Learned estimates of DFT results for possibly hypothetical materials:

formula, space group, system, functional, result
P4/nmm Ba2OTe(001) on I-42d SiO2(101), -, -, ML-r2SCAN+rVV10 with HSE06 band edges, valence offset (film less substrate) 4.14 eV
tetragonal V-Bi-Al compound VBiAl, "P4/nmm, tetragonal", (001) face, ML-r²SCAN, work function 4.38 eV